These calculated values have been blurred a little, so none is exact.

We consider S_Si on the film side of the a-Ti0.50(Si,Ge)0.50/Si0.5Ge0.5 contact (wide sample 3, site 7, neighbors: 7 Ti + 2 Ge + 1 Si), for which the approximate r2SCAN (VASP, relaxed) ΔΦBn is about 0.0 eV.
Q: What is the approximate r2SCAN (VASP, relaxed, spin orbit: False) ΔΦBn for Sb substituting for Si in atomic layer 1 (site 4, coordinated by 3 Ti, 1 Ge and 2 Si) in sample 21 of an amorphous Ti0.50(Si,Ge)0.50 contact on Si0.5Ge0.5? A: about -0.2 eV.
This section concerns the Ga-on-Ge defect in atomic layer 5 (site 3, next to 1 Ge and 3 Si atoms) of the Si0.5Ge0.5/amorphous Ti0.50(Si,Ge)0.50 junction, sample 13, whose ΔΦBn in approximate r2SCAN (VASP, relaxed, k points: 6) is about 0.48 eV.
Result for the Sb-on-Ge defect in atomic layer 4 (site 3, next to 1 Ge and 3 Si atoms) of the Si0.5Ge0.5/amorphous Ti0.50(Si,Ge)0.50 junction, sample 4, approximate HSE06 (Ansatz, unrelaxed) level, ΔΦBn: about -0.63 eV.
Here the ΔΦBn for sample 6 of the interface between amorphous Ti0.50(Si,Ge)0.50 and the underlying Si0.5Ge0.5 with P-for-Ge substitution in the film (site 6, adjacent to 5 Ti and 2 Si) is given by approximate HSE06 + SOC as about -0.14 eV.
In the case of the selenium dopant occupying the silicon position next to 3 Ge and 1 Si (site 1) within amorphous Ti0.50(Si,Ge)0.50 in contact with Si0.5Ge0.5 (wide sample 1), the ΔΦBn from approximate HSE06 + SOC is about -0.13 eV.
